Approximate values from a learned model for materials that may not exist

[ML-r2SCAN+U] (100)-oriented CaCuP4O12 surface (C2/c, #15): VBM depth below vacuum = 8.00 eV
[ML-DFT-r2SCAN] amorphous B52W48 oxide (remark: a learned potential made the glass): static relative permittivity εr = 7.42
[ML-r2SCAN+rVV10] Cs6Sn5FBr18 (P-1, #2): estimated electronic band gap = 0.00 eV
[ML-DFT-r2SCAN] ScPd (Pm-3m), (111) surface: WF = 3.37 eV
[ML-DFT-r2SCAN] KBe2P3O10 (P3_112, #151): effective mass of a hole (m*h) = 9.5 mₑ
[ML-DFT-r2SCAN] BaY2Te4 (Pnma): ΔHf = -1.87 eV per atom
[ML-r2SCAN+rVV10 with HSE06 band edges] trigonal SiO2 (10-11) deposited on CuInS2 (101): valence band discontinuity ΔEv (positive if higher in SiO2) = -3.67 eV
[ML-r2SCANh] CuZn2AlS4 (I-42m, #121): ε(0) = 7.9
[ML-HSE06+SOC] Ga0.5In0.5P/InAs heterostructure (substrate: GaAs(001)) (remark: this method failed a lab check): conduction band discontinuity ΔEc (positive if higher in InAs) = -0.78 eV
[ML-r2SCAN+rVV10] K2Cd3Te4 (Pnma): ΔHf = -0.81 eV per atom
[ML-DFT-r2SCAN] (110)-oriented Sn4ZnLi2 surface (I4/mcm, #140): WF = 3.94 eV
[ML-DFT-r2SCAN] Fe46Nb23P31 glass (remark: a learned potential made the glass): mass density (ρ) = 7.06 g cm⁻³